Q: What does ML-DFT-r2SCAN give for hexagonal K3TaF8 (potassium tantalum fluoride) (P63mc)?
A: The electronic permittivity by r2SCAN is 2.10.

Task: estimate the ML-DFT-HSE06 result for SrMgGa4O8 (Imm2).
Answer: electronic permittivity 3.13

Q: What does ML-r2SCAN and r2SCAN+rVV10 give for ReO2 (P21/c)?
A: The electronic permittivity is 12.1.

Task: estimate the ML-DFT-HSE06 result for cubic Li3VTe4 (lithium vanadium telluride) (P-43m).
Answer: electronic permittivity 4.63